ML-r2SCAN+rVV10 with HSE06 band edges predicts that N_Se in Lu2MnSe4 spinel (remark: further charges may be stable) has a (0/-) acceptor level above the valence band of 0.15 eV.
ML-HSE06 predicts that Si_Se in MoSe2Te2W (#164) (remark: further charges may be stable) has a (0/-) acceptor level above the valence band of 0.48 eV.
ML-HSE06 predicts that Sb_Ge in Ag2CdGeSe4 (#121) (remark: further charges may be stable) has a (0/-) acceptor level above the valence band of 0.96 eV.
ML-r2SCAN with HSE06 band edges gives N vacancy in CaCN2 (R-3m) (remark: further charges may be stable) a (0/-) acceptor level above the valence band of 4.36 eV.
ML-DD-RSH-CAM predicts that Sn_P in chalcopyrite MgP2Sn (remark: further charges may be stable) has a (0/-) acceptor level above the valence band of 1.37 eV.
ML-r2SCAN with HSE06 band edges predicts that Ca_Bi in bismuth fluoride (BiF3) (#129) (remark: further charges may be stable) has a (0/-) acceptor level above the valence band of 1.19 eV.
ML-r2SCAN with HSE06 band edges predicts that Li_Zn in BaO7P2Zn (#2) (remark: further charges may be stable) has a (0/-) acceptor level above the valence band of 1.63 eV.
ML-HSE06 predicts that N_O in N2OSn2Ti (#56) (remark: further charges may be stable) has a (0/-) acceptor level above the valence band of 0.00 eV.
ML-r2SCAN+rVV10 with HSE06 band edges predicts that Zr_Y in yttrium selenide (Y2Se3) (#166) (remark: further charges may be stable) has a (0/-) acceptor level above the valence band of 2.36 eV.
ML-HSE06 gives Ga on Mn's site in MnGa2Se4 (Ama2) (remark: further charges may be stable) a (0/-) acceptor level above the valence band of 1.95 eV.
ML-HSE06 gives vanadium substituting for Zn in Cu2GeSe4Zn (#121) (remark: further charges may be stable) a (0/-) acceptor level above the valence band of 1.18 eV.
ML-r2SCAN with HSE06 band edges predicts that Mg_Y in yttrium scandium nitride (Y5ScN6) (#12) (remark: further charges may be stable) has a (0/-) acceptor level above the valence band of 0.00 eV.
ML-HSE06 predicts that N on O's site in Tm3B5O12 (Pmna) (remark: further charges may be stable; 4f levels left out) has a (0/-) acceptor level above the valence band of 2.08 eV.
ML-r2SCAN gives vanadium substituting for La in lanthanum oxide (La2O3) (#164) (remark: further charges may be stable) a (0/-) acceptor level above the valence band of 4.02 eV.
ML-r2SCAN with HSE06 band edges predicts that V_N in BaN8Si6 (#44) (remark: further charges may be stable) has a (0/-) acceptor level above the valence band of 3.76 eV.
ML-r2SCAN+rVV10 with HSE06 band edges gives O_Sb in La3S6Sb (#36) (remark: further charges may be stable) a (0/-) acceptor level above the valence band of 0.65 eV.
ML-HSE06 gives S_Zn in MgS2Se2Zn3 (#1) (remark: further charges may be stable) a (0/-) acceptor level above the valence band of 1.77 eV.
ML-HSE06 gives Cl_O in La2NO2 (#164) (remark: further charges may be stable) a (0/-) acceptor level above the valence band of 2.39 eV.
ML-r2SCAN with HSE06 band edges predicts that In_As in monoclinic As2Zn (remark: further charges may be stable) has a (0/-) acceptor level above the valence band of 0.43 eV.
ML-r2SCAN+rVV10 with HSE06 band edges gives As_S in GeS3Sn (#14) (remark: further charges may be stable) a (0/-) acceptor level above the valence band of 0.45 eV.
ML-r2SCAN with HSE06 band edges predicts that Al_Si in Cu2HgS2SiTe2 (#5) (remark: further charges may be stable) has a (0/-) acceptor level above the valence band of 0.03 eV.
ML-r2SCAN with HSE06 band edges gives Sr_Cs in cesium magnesium cadmium fluoride (Cs3Mg2CdF9) (#164) (remark: further charges may be stable) a (0/-) acceptor level above the valence band of 6.55 eV.
ML-HSE06 predicts that O_Se in La2O2Se (#164) (remark: further charges may be stable) has a (0/-) acceptor level above the valence band of 3.26 eV.
ML-r2SCAN with HSE06 band edges gives N_S in B4CaS7 (#31) (remark: further charges may be stable) a (0/-) acceptor level above the valence band of 0.49 eV.
ML-r2SCAN with HSE06 band edges predicts that Re_Zr in O7Y2Zr2 pyrochlore (remark: further charges may be stable) has a (0/-) acceptor level above the valence band of 3.69 eV.
ML-HSE06 gives Se_Ca in calcium dysprosium selenide (CaDy2Se4) (#10) (remark: further charges may be stable; 4f levels left out) a (0/-) acceptor level above the valence band of 1.37 eV.
ML-r2SCAN with HSE06 band edges predicts that Mg_Al in Al5As3S3 (#25) (remark: further charges may be stable) has a (0/-) acceptor level above the valence band of 0.70 eV.
ML-DD-RSH-CAM gives Al on Ti's site in TiSn2O4 (P42/mbc) (remark: further charges may be stable) a (0/-) acceptor level above the valence band of 0.32 eV.
ML-r2SCAN+rVV10 with HSE06 band edges predicts that V_F in Br4F2K2Ti (#12) (remark: further charges may be stable) has a (0/-) acceptor level above the valence band of 2.93 eV.
ML-r2SCAN+rVV10 with HSE06 band edges gives V_Ga in GaSiTe (#186) (remark: further charges may be stable) a (0/-) acceptor level above the valence band of 0.03 eV.
ML-HSE06 predicts that V_Ag in Ag2GeSTe2 (#36) (remark: further charges may be stable) has a (0/-) acceptor level above the valence band of 0.06 eV.
ML-r2SCAN with HSE06 band edges predicts that Tl on Pb's site in PbBi2CdO6 (R3) (remark: further charges may be stable) has a (0/-) acceptor level above the valence band of 0.80 eV.